Estimates for ideal, clean interfaces

ML-estimated r²SCAN+rVV10 gives C15 ZrW2 (110)/cubic Rb2S (110) (remark: this method failed a lab check: work of separation) a work of separation of 1.32 J/m².
ML-estimated r²SCAN+rVV10 gives trigonal Ta2C (01-11)/orthorhombic Cu3Sn (001) a work of separation of 2.78 J/m².
ML-estimated r²SCAN+rVV10 predicts that I4/mmm In(101) on I4/mcm Co2B(101) has a work of separation of 2.44 J/m².
ML-estimated r²SCAN+rVV10 gives Pbcn Mo2C(010) on Pmmn Cu3Ge(100) a work of separation of 3.54 J/m².
ML-estimated r²SCAN+rVV10 predicts that the CoAl (110)/MgO (110) (rock salt structure) interface (remark: this method failed a lab check: a work of adhesion's change between two substrates) has a work of separation of 2.08 J/m².
ML-estimated r²SCAN+rVV10 predicts that orthorhombic PdF4 (100)/trigonal MgI2 (0001) has a work of separation of 0.39 J/m².
ML-estimated r²SCAN+rVV10 predicts that hexagonal MgB2 (10-11)/cubic Li3Sb (100) (remark: this method failed a lab check: work of separation) has a work of separation of 1.19 J/m².
ML-estimated r²SCAN+rVV10 predicts that hexagonal Ti3Se4 (10-10)/cubic AuZn (100) has a work of separation of 1.36 J/m².
ML-estimated r²SCAN+rVV10 gives tetragonal Ba2Nb5O9 (001)/orthorhombic SrCaSi (001) (remark: this method failed a lab check: work of separation) a work of separation of 1.61 J/m².
ML-estimated r²SCAN+rVV10 predicts that orthorhombic ZrPtGe (100)/hexagonal LaGa2 (10-11) has a work of separation of 2.45 J/m².
ML-estimated r²SCAN+rVV10 gives orthorhombic BaMgF4 (010)/cubic ZrO2 (110) a work of separation of 0.93 J/m².
ML-estimated r²SCAN+rVV10 gives pyrite-type PtAs2 (110)/tetragonal GeO2 (110) a work of separation of 0.93 J/m².
ML-estimated r²SCAN+rVV10 gives δ-Ni2Si (001)/cubic Yb (100) a work of separation of 3.05 J/m².
ML-estimated r²SCAN+rVV10 gives hexagonal Co (10-10)/β′-NbRu (101) a work of separation of 4.72 J/m².
ML-estimated r²SCAN+rVV10 gives monoclinic SrNb2O6 (011)/rhombohedral LaCuO2 (01-12) a work of separation of 1.03 J/m².
ML-estimated r²SCAN+rVV10 gives Cmcm ZrSi2(001) on P63/mmc Os(0001) a work of separation of 4.13 J/m².
ML-estimated r²SCAN+rVV10 gives cubic DyH2 (111)/tetragonal Ta3B2 (100) a work of separation of 2.73 J/m².
ML-estimated r²SCAN+rVV10 predicts that Fddd TiGe2(111) on I4/mcm SrS2(100) (remark: this method failed a lab check: work of separation) has a work of separation of 0.83 J/m².
ML-estimated r²SCAN+rVV10 gives Cmcm FeAl6(001) on P42/mnm TiO2(100) (remark: this method failed a lab check: work of separation) a work of separation of 1.35 J/m².
ML-estimated r²SCAN+rVV10 gives tetragonal FePt (101)/tetragonal CrO2 (101) a work of separation of 2.35 J/m².
ML-estimated r²SCAN+rVV10 predicts that zinc-blende AlSb (110)/orthorhombic BiInO3 (010) has a work of separation of 1.62 J/m².
ML-estimated r²SCAN+rVV10 predicts that tetragonal TiAl (101)/cubic NbO (100) has a work of separation of 3.6 J/m².
ML-estimated r²SCAN+rVV10 gives cubic Ti2C (100)/cubic ErSb (100) a work of separation of 2.28 J/m².
ML-estimated r²SCAN+rVV10 predicts that P4/mmm K2PtCl4(111) on P-3m1 Mg3Sb2(0001) has a work of separation of 0.44 J/m².